CaMn2InPdF11 (P21/c, #14) / ML-DFT (r2SCAN) (remark: without LO-TO splitting) / highest zone-center phonon: 536 cm-1
cesium hexafluorozirconate (Cs2ZrF6) (P-3m1, #164) / ML-DFT (r2SCAN) (remark: without LO-TO splitting) / highest zone-center phonon: 571 cm-1